Throughout this document, values are a machine-learned model's estimates of what the named functional would produce, not calculations or measurements. Some random noise has been added.

For the Zr3Cu4Si2 (relaxed from COD 1539121)/Si(110) heterointerface hosting substitutional Bi (remark: an idealized interface), we find the ML-r2SCAN meta-GGA dopant segregation energy (positive if the dopant prefers the semiconductor interior to every interface site) to be -1.2 eV.
Modelling a Bi–F defect pair (Bi(N)–F(i)) in zincblende BN with ML-HSE06 hybrid DFT, one finds that the association energy (isolated defects minus complex) for neutral defects is 1.8 eV.
For the Cr(110)/TiN(110) (rock salt type) boundary decorated with 9.2 atoms/nm² of C (remark: not checked against measurements), we find the ML-r2SCAN meta-GGA work of separation to be about 3.1 J/m2.
Property: complex binding energy (neutral defects, > 0 is attractive); system: the complex formed by a bromine substitutional on oxygen and sodium at an interstitial site in IGZO (No. 10, an ordered alloy); ML-HSE06 hybrid DFT value: about -0.8 eV.
We report the ML-HSE06 hybrid DFT pair binding energy (> 0 is attractive) for neutral defects for a substitutional niobium impurity at the zirconium site adjacent to an iron interstitial defect in monoclinic ZrO2 as 0.8 eV.
The predicted relaxed separation work (lower of the values for leaving the impurity on the film or on the substrate) for Ag(111) deposited over S at an areal density of 5.8 nm^-2 on YB6(111) (calcium hexaboride type) (remark: this method has passed no lab check, and failed one on pairs that react), using ML-r2SCAN+rVV10, is 0.63 J/m2.
Within ML-HSE06 hybrid DFT, the binding energy (positive if they attract) (between neutral defects) for interstitial Al next to interstitial Ni in diamond cubic Si (Fd-3m) comes to 1.06 eV.
If ML-r2SCAN meta-GGA is used for the Zr2Cu/Si(111) interface with the Li_i defect (remark: an idealized interface), the resulting interfacial dopant segregation energy is -0.7 eV.
Note that the ML-HSE06 hybrid DFT binding energy E$_{b}$ (positive means attraction) for neutral defects for the Mg$_{\mathrm{Ge}}$-Co$_{\mathrm{Ge}}$ complex in germanium (Ge) is 0.7 eV.
ML-HSE06 hybrid DFT predicts the interstitial-to-cluster binding energy for Si containing the C interstitial attached to a complex of one vacancy and one C on adjoining lattice sites (remark: all defects neutral) to be 4.5 eV.
Question: For the Co(0001)/TiO2(101) (rutile structure) interface after the addition of 10.7 atoms/nm² of Mn (remark: this method failed a lab check: a work of adhesion's change between two substrates), what is the relaxed work of separation in ML-r2SCAN+rVV10? Answer: about 1.57 J/m2.
Q: What is the ML-r2SCAN+rVV10 work of separation (relaxed separated slabs minus the joined interface, per unit area, with the impurity on its preferred side) for Na(110) deposited over N at an areal density of 14.2 nm^-2 on ZrO2(111) (baddeleyite structure) (remark: this method failed a lab check: a work of adhesion's change between two substrates)? A: 0.99 J/m2.
Property: separation energy per unit area (after relaxation, impurity kept on the side that minimizes the energy); system: Pb(001) on TaSi2(11-21) (C40 type) with a sheet density of 8.7e14 S atoms per cm² trapped beneath the film (remark: this method has passed no lab check, and failed one on pairs that react); ML-r2SCAN+rVV10 value: about 0.7 J/m2.
Based on ML-r2SCAN meta-GGA, the interfacial dopant segregation energy for Te occupying one Si site placed at the ZrW2-on-Si(100) interface (remark: an idealized interface) is estimated at -2.0 eV.
ML-r2SCAN meta-GGA puts the energy of segregation (dopant at the optimal interface site minus dopant in the semiconductor) for the Pd2As/Si(100) heterointerface hosting the Zn-on-Si substitution (remark: an idealized interface) at about -2.0 eV.
